Na3YSb2O6 (space group P63/mmc); ML-r2SCAN; mean atomic volume: 16.2 Å3/atom
praseodymium vanadate (PrVO4) (space group I41/a); ML-r2SCAN; mean atomic volume: 13.0 Å3/atom
Ba3InTiN4 (space group Cmcm); ML-r2SCAN; mean atomic volume: 20.8 Å3/atom
Th3MgAs2 (space group Cmcm); ML-r2SCAN+rVV10; mean atomic volume: 26.8 Å3/atom